{"formula": "P4̄m2 InGaAs₂(100) [zincblende (110)]/F4̄3m BAs(110) heterojunction", "xc": "ML-r2SCAN+rVV10 with HSE06 band edges", "valence band offset of InGaAs₂ with respect to BAs [eV]": -0.21}
{"formula": "Al (aluminum)", "case": "La in dilute solid solution", "xc": "ML-DFT (r2SCAN)", "heat of solution ΔH_sol from the pure element [eV]": 0.45}
{"formula": "La3CeZn3Si", "sg": "P2/m", "xc": "ML-DFT (PBEsol)", "bulk modulus B0 [GPa]": 53}
{"formula": "Be5AsB2", "sg": "I4/mcm", "case": "(112) surface", "xc": "ML-DFT (r2SCAN)", "surface energy σ [J/m2]": 0.78}
{"formula": "CuAu(101) on BeAl2O4(100) (olivine structure)", "xc": "ML-r2SCAN+rVV10 with HSE06 band edges", "Schottky barrier to the conduction band [eV]": 5.48}
{"formula": "In0.3125Al0.5625Ga0.125P/Al0.875Ga0.125As on GaAs(110)", "xc": "ML-HSE06 + SOC", "remark": "this method failed a lab check", "conduction band offset of Al₀.₈₇₅Ga₀.₁₂₅As with respect to In₀.₃₁₂₅Al₀.₅₆₂₅Ga₀.₁₂₅P [eV]": 0.07}
{"formula": "P6₃/mmc Ti₃Al(101̄0)/I4̄ Cu₂ZnGeTe₄(001)", "xc": "ML-r2SCAN+rVV10 with HSE06 band edges", "remark": "this method failed a lab check", "Schottky barrier to the conduction band [eV]": 0.13}
{"formula": "Sn₂CuO₅", "sg": "Cmcm", "case": "Ti substituting for Sn (Ti(Sn))", "xc": "ML-r2SCAN with HSE06 band edges", "remark": "further charges may be stable", "(0/+) charge transition level above the VBM [eV]": 0.56}
{"formula": "Hf₂ZnCaO₆", "sg": "R3̄", "case": "neutral vacant Ca site (Va(Ca)), in the calcium-rich limit", "xc": "ML-DFT (r2SCAN)", "E_form [eV]": 10.11}
{"formula": "(011̄2)-oriented Sr₃LiSbO₆ surface", "sg": "R3̄c", "case": "from the bulk band edges", "xc": "ML-hybrid DFT (HSE06)", "ionization energy [eV]": 4.47}
{"formula": "Ag₂Te₂S", "sg": "C2/m", "xc": "ML-r2SCAN+rVV10", "modulus of elasticity in shear [GPa]": 8.6}
{"formula": "Cd0.125Zn0.875O/In0.25Al0.75N on AlN(0001)", "xc": "ML-HSE06 + SOC", "remark": "this method failed a lab check", "valence band offset of Cd₀.₁₂₅Zn₀.₈₇₅O with respect to In₀.₂₅Al₀.₇₅N [eV]": 0.37}
{"formula": "Ta₂C(0001) (anti-CdI2 structure)–Pt(001) interface", "xc": "ML-r2SCAN+rVV10", "remark": "this method failed a lab check", "work of interfacial separation per unit area [J/m2]": 6.35}
{"formula": "(113)-oriented Bi₃Pd surface", "sg": "Pmmm", "xc": "an ML model of the study of adsorption in HSE06+D4 (starting from r2SCAN's structures)", "HSE06-D4 Ead of H [eV]": 0.36}
{"formula": "GaAsP (P fraction 0.125)/In₀.₃₇₅Al₀.₃₇₅Ga₀.₂₅P heterojunction on a (001) GaAs substrate", "xc": "ML-HSE06 + SOC", "remark": "this method failed a lab check", "valence band offset of GaAs₀.₈₇₅P₀.₁₂₅ with respect to In₀.₃₇₅Al₀.₃₇₅Ga₀.₂₅P [eV]": 0.62}
{"formula": "CoC (cobalt monocarbide)", "sg": "P3m1", "case": "(011̄2) face", "xc": "ML-DFT (PBEsol)", "work function φ [eV]": 5.00}
{"formula": "Ni₂Se₃O₈", "sg": "C2/c", "xc": "ML-r2SCAN+U", "remark": "without LO-TO splitting", "top zone-centre optical mode [cm^-1]": 850}
{"formula": "Bi (bismuth)", "sg": "R3̄m", "case": "Co in dilute solid solution", "xc": "ML-r2SCAN+rVV10", "heat of solution ΔH_sol from the pure element [eV]": 2.28}
{"formula": "PaOICl₂", "sg": "C2/m", "xc": "ML-hybrid DFT (HSE06)", "predicted band gap Eg [eV]": 2.22}
{"formula": "Sr₉Sb₆IrAu₇", "sg": "P3̄", "xc": "ML-r2SCAN+rVV10", "ħω_p [eV]": 1.82}
{"formula": "Rh2Zr2O7", "sg": "Fd-3m", "case": "O vacancy", "xc": "ML-r2SCAN with HSE06 band edges", "remark": "further charges may be stable", "(0/+) charge transition level above the VBM [eV]": 1.47}
{"formula": "C4W", "sg": "I4/m", "case": "(121) surface", "xc": "ML-DFT (r2SCAN)", "work function φ [eV]": 4.65}
{"formula": "NiSi₂(111) (fluorite structure)–RuAl(110) interface", "xc": "ML-r2SCAN+rVV10", "remark": "this method failed a lab check", "work of interfacial separation per unit area [J/m2]": 3.46}
{"formula": "(001)-oriented P₄IrRh₃Se₄ surface", "sg": "Pc", "xc": "ML-DFT (r2SCAN)", "ionization energy [eV]": 5.36}